Estimates, from a fitted model

# ML-estimated fundamental band gap [eV]; ML-estimated formation enthalpy [eV per atom]
YMoN3 1.7 -0.99
LiCuN9O15 2.8 -0.33
SrZnS0.99Mo0.01O 3.3 -2.11
Al0.62Ga0.38N (aluminum gallium nitride) 4.8 -1.31
Ag3SeBr 0.8 -0.25
Mn0.066Cd0.044Sr2.865O4 (manganese cadmium strontium oxide) 2.2 -2.72
Li0.96Zn0.04Ge1.95Ga0.05N3 3.8 -0.50
Ba3BAsSe7 1.8 -1.31
Ga1.97Fe0.03O3 (gallium iron oxide) 4.6 -2.25
YRhO3 1.8 -2.50
Cs2Ca0.6Be0.4Se2O6 5.2 -1.84
Ti2Si2As2Se3 0.69 -0.82
Rb3Ta2AsSe11 1.5 -0.80
Fe2Co7S8 (iron cobalt sulfide) 0.53 -0.52
Y0.85Sc0.15Cl3 (yttrium scandium chloride) 5.8 -2.58
Li3Ta2PSe11 1.5 -0.75
F10KSb3 5.2 -2.52
Li3Tb0.85Pr0.15As2 (lithium terbium praseodymium arsenide) 0.9 -1.08
Ag2AuSeO4F3 2.2 -0.81
Li3PO3.96Se0.04 7.4 -2.70
P4mm Pb0.98Ba0.02MnO3 2.0 -1.66
SmTlSnSe4 (samarium thallium tin selenide) 1.3 -1.03
Mn2SeS 2.9 -0.91
Cd0.04Hg0.96Cl (cadmium mercury chloride) 3.4 -0.71